{"formula": "Ge6P17Te77 glass", "xc": "ML-r²SCAN with HSE06's shift", "remark": "a learned potential made the glass; this method failed a lab check", "predicted Tauc gap [eV]": 0.54}
{"formula": "amorphous Si58Ba42 oxynitride with 30% N", "xc": "ML-r²SCAN with HSE06's shift", "remark": "a learned potential made the glass; this method failed a lab check", "predicted Tauc gap [eV]": 4.42}
{"formula": "Hf0.75Sr0.22Al0.03O1.765 glass", "xc": "ML-r²SCAN with HSE06's shift", "remark": "a learned potential made the glass; this method failed a lab check", "predicted Tauc gap [eV]": 5.55}
{"formula": "Si0.7Al0.16Na0.14O1.71 glass", "xc": "ML-r²SCAN with HSE06's shift", "remark": "a learned potential made the glass; this method failed a lab check", "predicted Tauc gap [eV]": 6.77}
{"formula": "amorphous La56Zr32Pb12 oxide", "xc": "ML-r²SCAN with HSE06's shift", "remark": "a learned potential made the glass; this method failed a lab check", "predicted Tauc gap [eV]": 3.88}
{"formula": "Zn0.92Al0.08OxNy glass (N/(N+O) = 0.08)", "xc": "ML-r²SCAN with HSE06's shift", "remark": "a learned potential made the glass; this method failed a lab check", "predicted Tauc gap [eV]": 2.20}
{"formula": "Co9Hf17Se9Te65 glass", "xc": "ML-r²SCAN with HSE06's shift", "remark": "a learned potential made the glass; this method failed a lab check", "predicted Tauc gap [eV]": 1.02}
{"formula": "Ge45Se46Te9 glass", "xc": "ML-r²SCAN with HSE06's shift", "remark": "a learned potential made the glass; this method failed a lab check", "predicted Tauc gap [eV]": 0.89}
{"formula": "amorphous Co51Na27Ti22 oxide", "xc": "ML-r²SCAN with HSE06's shift", "remark": "a learned potential made the glass; this method failed a lab check", "predicted Tauc gap [eV]": 3.98}
{"formula": "amorphous Ta80Ga20 oxynitride with 74% N", "xc": "ML-r²SCAN with HSE06's shift", "remark": "a learned potential made the glass; this method failed a lab check", "predicted Tauc gap [eV]": 3.03}
{"formula": "Ge19S45Te36 glass", "xc": "ML-r²SCAN with HSE06's shift", "remark": "a learned potential made the glass; this method failed a lab check", "predicted Tauc gap [eV]": 1.02}
{"formula": "amorphous Si54Al32P14 oxide", "xc": "ML-r²SCAN with HSE06's shift", "remark": "a learned potential made the glass; this method failed a lab check", "predicted Tauc gap [eV]": 6.92}
{"formula": "Ca45Nb33Sb13Se9 glass", "xc": "ML-r²SCAN with HSE06's shift", "remark": "a learned potential made the glass; this method failed a lab check", "predicted Tauc gap [eV]": 2.20}
{"formula": "amorphous As21Sb8Se71", "xc": "ML-r²SCAN with HSE06's shift", "remark": "a learned potential made the glass; this method failed a lab check", "predicted Tauc gap [eV]": 1.43}
{"formula": "Ta0.68Al0.26Ti0.06O2.21 glass", "xc": "ML-r²SCAN with HSE06's shift", "remark": "a learned potential made the glass; this method failed a lab check", "predicted Tauc gap [eV]": 4.63}
{"formula": "Si0.63Ca0.37OxNy glass (N/(N+O) = 0.26)", "xc": "ML-r²SCAN with HSE06's shift", "remark": "a learned potential made the glass; this method failed a lab check", "predicted Tauc gap [eV]": 5.43}
{"formula": "amorphous SiO₂–Ta₂O₅ (96.4 mol% SiO₂, 3.6 mol% Ta₂O₅)", "xc": "ML-r²SCAN with HSE06's shift", "remark": "a learned potential made the glass; this method failed a lab check", "predicted Tauc gap [eV]": 6.25}
{"formula": "Ga24Ge22Se54 glass", "xc": "ML-r²SCAN with HSE06's shift", "remark": "a learned potential made the glass; this method failed a lab check", "predicted Tauc gap [eV]": 1.25}
{"formula": "amorphous Ge11Sn7Se82", "xc": "ML-r²SCAN with HSE06's shift", "remark": "a learned potential made the glass; this method failed a lab check", "predicted Tauc gap [eV]": 1.48}
{"formula": "Si0.69Zr0.17W0.14O2.14 glass", "xc": "ML-r²SCAN with HSE06's shift", "remark": "a learned potential made the glass; this method failed a lab check", "predicted Tauc gap [eV]": 4.77}
{"formula": "Nb0.93Si0.07OxNy glass (N/(N+O) = 0.4)", "xc": "ML-r²SCAN with HSE06's shift", "remark": "a learned potential made the glass; this method failed a lab check", "predicted Tauc gap [eV]": 3.04}
{"formula": "amorphous Si98Ge2 oxide", "xc": "ML-r²SCAN with HSE06's shift", "remark": "a learned potential made the glass; this method failed a lab check", "predicted Tauc gap [eV]": 7.45}
{"formula": "amorphous Si21P27S52", "xc": "ML-r²SCAN with HSE06's shift", "remark": "a learned potential made the glass; this method failed a lab check", "predicted Tauc gap [eV]": 2.61}
{"formula": "amorphous Sb16In2Se82", "xc": "ML-r²SCAN with HSE06's shift", "remark": "a learned potential made the glass; this method failed a lab check", "predicted Tauc gap [eV]": 1.25}